Estimates, from a fitted model

# ML-estimated volume per atom [Å³]; ML-estimated Debye temperature [K]
Os3Ta3LaBa3O18 = 13.69 343
Zn0.9415Cd0.0095Cu0.0141S = 19.83 338
Cd3H12C6Br2N3 = 12.40 227
BiYS4 = 23.6 235
SrMnP4O12 = 12.91 450
K2H2Te3Se2O7F6 = 15.49 221
Sc0.95VIn0.05H5CO4F = 9.67 447
MoEuBa2O6 = 15.06 365
Sm2MgS4 = 24.5 276
Ga3Sm = 20.0 279
TeBr4 = 35.4 113
Te4H8N2O13 = 11.53 259
CaDy2BaO5 = 15.38 386
HgB0.75Ga0.25C4N4 = 18.54 170
Ca3Ir4Ge3.76Si0.24 = 19.46 239
Bi2MoO4(TeO3)2 = 14.66 259